Surrogate-model predictions

At the estimated HSE06 level, the As_O-Hf_In pair in bixbyite In2O3 (remark: shallow levels aren't counted) shows a +4/+2 ionization level above the VBM of 1.17 eV.
At the ML-estimated HSE06 level, O replacing a Mg atom next to interstitial Cr in rock-salt MgO (remark: shallow levels aren't counted) shows a 0/-1 level relative to the VBM of 4.52 eV.